Estimates, from a fitted model

For each compound: ML-estimated shear modulus [gigapascals]; ML-estimated mean atomic volume [Å³]; ML-estimated melting point [K]; ML-estimated highest phonon frequency [cm-1]; ML-estimated Debye characteristic temperature [kelvins]
P63/mmc V2Zr3 is 23.4 19.47 1530 260 205
Nb0.174Ti0.696B2 is 250 8.63 3202 890 1099
C2 Pr10Mo3O24 is 57 14.43 1999 800 387
Bi0.23Sb1.77Te3 is 19.0 32.1 852 160 165
Mn0.15Co0.85O is 65 9.98 1771 490 491
Fd-3m Ca0.018Mg0.08Al1.99Zn0.74Fe0.162O4 is 104 9.52 2042 800 762
AlCr2Ir is 116 13.06 2150 330 466
Ge4Ni3 is 60 14.13 1049 290 358
Cu2TeAs is 24.1 20.0 981 230 207
Ni4Sb2.23Sn9.77 is 38.1 21.6 905 210 244
KGaZnSe3 is 14.8 26.7 1117 290 201
Cr3CuGeS7 is 41.2 17.58 1408 430 360
Pb2Zr is 35.5 24.4 1301 150 195
Co2Ho2Si3 is 72 16.29 1790 420 404
AlFeZr is 71 16.17 1636 370 433
Mg2In0.4125Si0.44Ge0.1375Bi0.01 is 32.8 22.2 988 300 376